ML estimates for possibly hypothetical materials (not first-principles results)

ML-DFT (r2SCAN) run on Nd2B5 in C2/c finished: plasma frequency ω_p = 2.0 eV
ML-DFT (r2SCAN) run on tetragonal La8Mg3Ta3Ga2 in P-42m finished: plasma frequency ω_p = 2.0 eV
ML-DFT (r2SCAN) run on hexagonal Ca5YS6 in P6_3/mmc finished: plasma frequency ω_p = 1.9 eV
ML-r2SCAN+rVV10 run on orthorhombic Na2Sc3Sb3N4 in Imm2 finished: plasma frequency ω_p = 4.1 eV
ML-DFT (r2SCAN) run on hexagonal Hf2NbC3 in P6_3/mmc finished: plasma frequency ω_p = 3.6 eV
ML-r2SCAN+rVV10 run on orthorhombic Ba8As2P3 in Cmmm finished: plasma frequency ω_p = 1.0 eV
ML-DFT (r2SCAN) run on monoclinic ordered Hf0.75Zr0.25Ta2Sn in P2_1/m finished: plasma frequency ω_p = 2.9 eV
ML-DFT (r2SCAN) run on Sr2Mg16Zn in R3m finished: plasma frequency ω_p = 3.6 eV
ML-DFT (r2SCAN) run on orthorhombic CsSrCdCu2Sb3 in Pbcm finished: plasma frequency ω_p = 2.4 eV
ML-DFT (r2SCAN) run on tetragonal Ca2PdZn4Si3 in P-4m2 finished: plasma frequency ω_p = 4.3 eV
ML-DFT (r2SCAN) run on tetragonal NiInSe2 in I-42d finished: plasma frequency ω_p = 1.6 eV
ML-DFT (r2SCAN) run on tetragonal MgTi4N5 in I4/m finished: plasma frequency ω_p = 5.3 eV
ML-DFT (r2SCAN) run on tetragonal Fe3Pd4Cu in P4/mmm finished: plasma frequency ω_p = 6.1 eV
ML-r2SCAN+rVV10 run on CaLa2N in R3m finished: plasma frequency ω_p = 2.0 eV
ML-DFT (r2SCAN) run on Ba3MgAu5 in P63/mcm finished: plasma frequency ω_p = 3.2 eV
ML-DFT (r2SCAN) run on Ti5WP5 in C2/m finished: plasma frequency ω_p = 2.7 eV